A fitted model's guesses for possibly hypothetical materials (not calculations)

At the ML-r²SCAN level, Y and Pd on each other's sites in Y6PdTe2 [Pnma] (charge: 0) shows an energy required to interchange two atoms on nearby lattice sites of 2.47 eV.
According to ML-r²SCAN, C and Sc on each other's sites in ScTaC [P3m1] (charge: 0) has an energy required to interchange two atoms on nearby lattice sites of 9.62 eV.
According to ML-r²SCAN, the (Au_La + La_Au) defect complex in La$_6$Au$_2$O [P2$_1$/c, No. 14] (charge: 0) has an energy required to interchange two atoms on nearby lattice sites of 2.04 eV.
According to ML-r²SCAN, Cu and Al on each other's sites in Cu2Al2O5 [Pna21] (charge: 0) has an energy required to interchange two atoms on nearby lattice sites of 1.05 eV.
According to ML-r²SCAN+rVV10, the (Ba_Y + Y_Ba) defect complex in BaY$_2$Te$_4$ [Pnma, No. 62] (charge: 0) has an energy required to interchange two atoms on nearby lattice sites of 1.75 eV.
According to ML-r²SCAN+rVV10, the (Al_Ga + Ga_Al) defect complex in ordered Ga$_{0.5}$Al$_{0.5}$As [I$\bar{4}$2d, No. 122] (charge: 0) has an energy required to interchange two atoms on nearby lattice sites of 0.05 eV.
At the ML-r²SCAN level, La and Ag on each other's sites in SrCaLa2Ag4 [P6/mmm] (charge: 0) shows an energy required to interchange two atoms on nearby lattice sites of 1.34 eV.
According to ML-r²SCAN, the (Te_Sc + Sc_Te) defect complex in ScZrPTe [P$\bar{3}$, No. 147] (charge: 0) has an energy required to interchange two atoms on nearby lattice sites of 6.21 eV.
At the ML-r²SCAN level, the (Co_Ti + Ti_Co) defect complex in Sc$_3$Co$_2$Ti [P4/mmm, No. 123] (charge: 0) shows an energy required to interchange two atoms on nearby lattice sites of 0.45 eV.
According to ML-r²SCAN+U, the (Ti_Ru + Ru_Ti) defect complex in TiRu$_3$O$_6$ [P2$_1$/c, No. 14] (charge: 0) has an energy required to interchange two atoms on nearby lattice sites of -0.06 eV.
According to ML-r²SCAN+U, the (Sr_Fe + Fe_Sr) defect complex in SrFe$_3$O(PO$_4$)$_3$ [P2$_1$/m, No. 11] (charge: 0) has an energy required to interchange two atoms on nearby lattice sites of 3.28 eV.
At the ML-r²SCAN level, the (Ba_Sn + Sn_Ba) defect complex in BaSn(BO$_3$)$_2$ [R$\bar{3}$, No. 148] (charge: 0) shows an energy required to interchange two atoms on nearby lattice sites of 5.44 eV.